Rough figures, taken from calculations and perturbed at random.

Going by approximate DFT (r2SCAN), the impurity energy at the interface relative to the Si interior for Cl_i at the Si₀.₅Ge₀.₅/Si(111) heterointerface (1.95×10¹⁴ cm⁻²) (remark: the alloy is an ordered stand-in) should be -0.21 eV.
With exchange and correlation described by approximate hybrid DFT (HSE06), the (0/-) level's depth below the conduction band minimum for the C–As complex (Cᵢ–As_Si) in c-Si is -0.1 eV.
In the case of B on Si's site next to N on O's site in Si2N2O (Cmc21), the binding energy for B_Si⁻ + N_O⁻ ⇌ (B_Si–N_O)²⁻ (positive means attraction) from approximate PBE0 is about -1.02 eV.
The value we adopt for the approximate DFT (r2SCAN) shift in band alignment of InAs with respect to GaSb of P_Sb at the InAs/GaSb(001) interface (1.33×10¹⁴ cm⁻²) is 0.00 eV.
We consider a Σ13(510) grain boundary in Cu, second form, with S in hole 2, for which the approximate r²SCAN (Ansatz, on a learned potential's structure, mesh ang: 32) ΔE_seg per defect is about -0.72 eV.
Question: For wide sample 3 of the Si₀.₅Ge₀.₅/amorphous Ti₀.₅₀(Si,Ge)0.50 interface with Se in place of Si at site 3 of layer 3 (surrounded by 1 Ge and 3 Si), what is the segregation energy E_seg from the bulk in approximate r²SCAN (VASP, relaxed, force limit: 0.01)? Answer: about -1.3 eV.
Estimated binding energy for Ga_Zr⁺ + Ti_Zr⁰ ⇌ (Ga_Zr–Ti_Zr)⁺ (positive means attraction) for the Ti–Ga complex (Ti_Zr–Ga_Zr) in monoclinic ZrO₂ (P2₁/c, #14) (remark: the host may rearrange around Ga_Zr–Ti_Zr(+1); the host may rearrange around Ga_Zr(+1)) (approximate PBE0): 0.4 eV.
We report the approximate HSE06 (VASP, unrelaxed) segregation energy E_seg from the bulk for P substituting for Ge in plane 3 (site 4, 3 Ge and 1 Si neighbors) at the a-Ti₀.₅₀(Si,Ge)0.50/Si₀.₅Ge₀.₅ interface, sample 4 as about -0.66 eV.
With exchange and correlation described by approximate hybrid DFT (HSE06), the max. ETS over solute jumps for N migration by the vacancy mechanism in ZnSe (F-43m, zinc-blende, on Se's site, paired with a vacancy of Se, charge +1) is 2.95 eV.
Density functional theory with approximate r²SCAN+rVV10 with HSE06 band edges puts the valence band offset ΔEv (positive if lower in MoSTe) for 1L-MoSTe/1L-GaS (remark: this method failed a lab check: barrier for holes) at -1.71 eV.
Entry for orthorhombic Ti₉Se₂(010) on cubic Ta(110): approximate r²SCAN+rVV10 W_sep = about 3.5 J/m2.
We report the approximate DFT (r2SCAN) max. ETS over solute jumps for Zr migration by the vacancy mechanism in TaN (P-6m2, WC-type, on Ta's site, paired with a vacancy of Ta) as about 2.26 eV.
